Neural-network predictions for possibly hypothetical materials.

Task: estimate the ML-r2SCAN+rVV10 result for SrSnTe₂ (strontium tin telluride) (space group #26).
Answer: m*_DOS (electrons) 0.53 m_0

Task: estimate the ML-r2SCAN meta-GGA result for LuNi3BiO6 (space group P3m1).
Answer: m*_DOS (electrons) 1.55 m_0

Task: estimate the ML-r2SCAN+rVV10 result for Rb₃Sr₃Sb₂P (space group #189).
Answer: m*_DOS (electrons) 0.207 m_0

Task: estimate the ML-r2SCAN meta-GGA result for K4Na2Cr3O12 (space group Fd-3m).
Answer: m*_DOS (electrons) 12.8 m_0